All results below come from a machine-learned surrogate that estimates what the named method would give; none is a calculation or measurement. Some random noise has been added.

In this work, the total vacancy-dopant binding energy for the dopant-decorated vacancy Bi3SnV in diamond-cubic Ge (remark: all defects neutral) at the ML-estimated HSE06 level is 4.97 eV.
The value we adopt for the ML-estimated HSE06 binding energy of the complex for neutral defects (isolated defects minus complex) of a complex of Na at an interstitial site and a Se vacancy (Na(i)–V(Se)) in 2H-WSe2 (P63/mmc, no. 194) is about 1.8 eV.
[ML-estimated HSE06] The pairing energy for neutral pair from neutral constituents (> 0 is attractive) for a complex of Zn on the Ga site and an interstitial Nb atom (Zn_Ga–Nb_i) in gallium phosphide is 2.47 eV.
Q: What is the ML-estimated r2SCAN relaxed interfacial work of separation for an overlayer of bismuth (0001) on scandium oxide (110) with N at 2.9 atoms per nm² at the buried interface (remark: not checked against measurements)? A: 0.17 J m⁻².
Note that the ML-estimated r2SCAN relaxed film-substrate work of separation for copper (001) on tantalum monoboride (111) with 11.7 atoms/nm² of Si trapped beneath the film (remark: not checked against measurements) is 2.3 J m⁻².
The ML-estimated r2SCAN result for the interfacial work of separation of platinum (001) bonded to magnesium oxide (110) with 6.0 C atoms per square nanometre in between (remark: not checked against measurements) is about 1.5 J m⁻².
Here the interface segregation energy (referenced to the dopant inside the semiconductor, negative if the best interface site attracts it) for substitutional Zn placed at the Mo3Ge (A15)-on-germanium (110) interface (remark: an idealized interface) is given by ML-estimated r2SCAN as -0.9 eV.
The ML-estimated HSE06 binding energy (positive if they attract) (between neutral defects) for a pair made of Al on a lattice site and Be on a lattice site in silicon is 0.61 eV.
Property: incremental binding energy (separate cluster and interstitial minus the combined complex, all neutral); system: the defect in silicon-I made by adding one B atom in an interstitial position to a vacant site bordered by three Be in substitutional positions; ML-estimated HSE06 value: 3.2 eV.
The entry for a lithium-on-silicon substitution paired with a nitrogen-on-silicon substitution in zinc-blende SiGe (#216, ordered alloy phase) records the ML-estimated HSE06 E_b (positive means attraction) for neutral pair from neutral constituents as 0.9 eV.
For reference, the ML-estimated HSE06 binding energy (> 0 is attractive) for neutral pair from neutral constituents for a defect pair of the manganese interstitial and the vanadium interstitial in zincblende Si0.5Ge0.5 (ordered alloy phase) is 1.5 eV.
In ML-estimated HSE06, the binding energy for neutral defects (positive if bound) associated with an O interstitial defect paired with a substitutional Nb atom in diamond cubic Si is about 1.91 eV.
Density functional theory with ML-estimated r2SCAN puts the work of separation after relaxation for the iron (110)/nickel germanide (011) stack with 6.5e14 O atoms per square centimetre between the layers (remark: not checked against measurements) at about 1.2 J m⁻².
For a system consisting of Mo_i-Cl_i in antiferrodistortive SrTiO3, the ML-estimated HSE06 association energy (positive means attraction) for neutral defects is 3.5 eV.
